At ambient conditions the ML-estimated tensile modulus of SrNi₂Si₄ is 156 gigapascals.
"TaF₃ (space group Pm3̄n, cubic)","ML-estimated Young modulus","86 GPa"